Estimates for ideal, clean interfaces

Fddd TiSi2(111) on Fm-3m HoS(100) by ML-predicted r2SCAN+rVV10 -> work of separation 1.4 J/m²
Cu3Au (111) on top of WSi2 (101) by ML-predicted r2SCAN+rVV10 (remark: this method has passed no lab check, and failed one on pairs that react) -> work of separation 3.1 J/m²
tetragonal FePt (001)/cubic CdSe (100) by ML-predicted r2SCAN+rVV10 (remark: this method failed a lab check: work of separation) -> work of separation 2.2 J/m²
Li (110) on top of anatase-type TiO2 (001) by ML-predicted r2SCAN+rVV10 (remark: this method failed a lab check: a work of adhesion's change between two substrates) -> work of separation 2.2 J/m²
cubic Mg2Ge (110)/rhombohedral TiNb3O6 (10-11) by ML-predicted r2SCAN+rVV10 -> work of separation 1.2 J/m²
hexagonal Ti5Si3 (0001)/fluorite CaF2 (111) by ML-predicted r2SCAN+rVV10 (remark: this method failed a lab check: work of separation) -> work of separation 0.8 J/m²
kagome CoSn (0001)/cubic GaSb (100) by ML-predicted r2SCAN+rVV10 (remark: this method failed a lab check: work of separation) -> work of separation 2.5 J/m²
P63/mmc CaIn2P2(0001) on P43212 Cu2S(102) by ML-predicted r2SCAN+rVV10 -> work of separation 1.3 J/m²
Rh(111) on YB6(111) (calcium hexaboride structure) by ML-predicted r2SCAN+rVV10 (remark: this method has passed no lab check, and failed one on pairs that react) -> work of separation 3.7 J/m²
Ce (001) on top of rutile-type TiO2 (100) by ML-predicted r2SCAN+rVV10 (remark: this method failed a lab check: a work of adhesion's change between two substrates) -> work of separation 2.1 J/m²
C40 TaGe2 (10-10)/cubic AgSbF6 (110) by ML-predicted r2SCAN+rVV10 (remark: this method failed a lab check: work of separation) -> work of separation 2.7 J/m²
cubic MgPd (110)/orthorhombic RbO (011) by ML-predicted r2SCAN+rVV10 (remark: this method failed a lab check: work of separation) -> work of separation 0.5 J/m²
Fm-3m Ir2P(110) on Pm-3m SrHg(110) by ML-predicted r2SCAN+rVV10 -> work of separation 2.8 J/m²
perovskite Ti3AlC (110)/cubic GaAs (110) by ML-predicted r2SCAN+rVV10 (remark: this method failed a lab check: work of separation) -> work of separation 3.5 J/m²
P4/nmm BaZrN2(001) on Pnma BiCuS2(001) by ML-predicted r2SCAN+rVV10 -> work of separation 0.8 J/m²
fcc Pd (111)/cubic Sc2O3 (100) by ML-predicted r2SCAN+rVV10 (remark: this method failed a lab check: work of separation) -> work of separation 1.4 J/m²
hexagonal Zr (0001)/hexagonal ZnO (0001)A by ML-predicted r2SCAN+rVV10 (remark: this method failed a lab check: work of separation) -> work of separation 5 J/m²
Pm-3n Nb3Pt(110) on Cmcm InBr(110) by ML-predicted r2SCAN+rVV10 (remark: this method failed a lab check: work of separation) -> work of separation 2.1 J/m²
HfO2 (001) [Pbca]/rhombohedral B (01-12) by ML-predicted r2SCAN+rVV10 -> work of separation 2.6 J/m²
cubic SrMg (111)/cubic FeRh (100) by ML-predicted r2SCAN+rVV10 -> work of separation 3 J/m²
cubic Ca (100)/hexagonal Pt2B (0001) by ML-predicted r2SCAN+rVV10 -> work of separation 2.9 J/m²
WC-type MoP (10-10)/c-BN (100) by ML-predicted r2SCAN+rVV10 (remark: this method failed a lab check: work of separation) -> work of separation 1.5 J/m²
bcc W (111)/cubic LiBr (110) by ML-predicted r2SCAN+rVV10 (remark: this method failed a lab check: work of separation) -> work of separation 0.7 J/m²
P-3m1 Ta2C(0001) on Pm-3m SrTiO3(100) by ML-predicted r2SCAN+rVV10 (remark: this method failed a lab check: work of separation) -> work of separation 3.1 J/m²